Surrogate-model predictions

Task: estimate the ML-estimated r2SCAN result for the Ba interstitial [+2] in InGaAs2 (space group P-4m2) (ordered zinc-blende).
Answer: migration energy 1.19 eV

Task: estimate the ML-HSE06 result for interstitial Bi atoms in charge state +3 in Al2O3 (θ-phase).
Answer: activation energy for migration 1.6 eV

Task: estimate the ML-estimated r2SCAN result for Fe atom at an interstitial site in the +3 charge state in HfO2 (space group P21/c) (monoclinic).
Answer: hopping barrier for long-range diffusion 3.27 eV

Task: estimate the ML-HSE06 result for vanadium hopping between interstitial positions in rhombohedral yttrium oxide fluoride (1+ charge state).
Answer: migration barrier 1.96 eV

Task: estimate the ML-estimated r2SCAN result for mobile interstitial Bi with charge +3 in GaSb (zinc-blende).
Answer: activation energy for migration 1.39 eV